Within ML-HSE, AgGeSbO₅ [C2/c] is found to have a predicted bandgap energy of 2.14 eV. Within ML-HSE, Rb2PtO2 [Immm] is found to have a predicted bandgap energy of 3.18 eV. Pb2SiO4 [P21/c] was studied in ML-HSE, where its predicted bandgap energy equals 3.98 eV. Na₂N₂F [R3̄m] was studied in ML-HSE, where its predicted bandgap energy equals 0.04 eV. Within ML-HSE06+D3, N2TeS2F [Pbca] is found to have a predicted bandgap energy of 1.54 eV. Within ML-HSE, Ti₃Nb₃Pb₈S₂N₃O₂₁ [P4/nmm] is found to have a predicted bandgap energy of 1.97 eV. Ca5SeS4 [C2/m] was studied in ML-HSEsol, where its predicted bandgap energy equals 3.17 eV. Ba2AlAmO6 [Fm-3m] was studied in ML-HSE, where its predicted bandgap energy equals 2.67 eV. Cs₂PdZnF₆ [P3m1] was studied in ML-GW (G0W0@r²SCAN), where its predicted bandgap energy equals 4.61 eV. Within ML-HSE, Sr3Nb4O12 [Im-3] is found to have a predicted bandgap energy of 0.00 eV. Within ML-HSE, Ba2LaSbO6 [P2] is found to have a predicted bandgap energy of 5.63 eV. Within ML-HSE, LaCrZr₂In₄ [Cmcm] is found to have a predicted bandgap energy of 0.00 eV. Cu2Ga6O5(LaO3)4 [Cmmm] was studied in ML-HSE, where its predicted bandgap energy equals 3.40 eV. Within ML-HSE, Sr₄Mg₃Zr₆TePb₂O₂₄ [P2] is found to have a predicted bandgap energy of 3.73 eV. Within ML-HSE, In₇Cu₃W₉O₁₈ [P6̄m2] is found to have a predicted bandgap energy of 0.00 eV. Ga₈Bi₃Sb₃S₃O₁₆ [C2/c] was studied in ML-HSE, where its predicted bandgap energy equals 2.11 eV.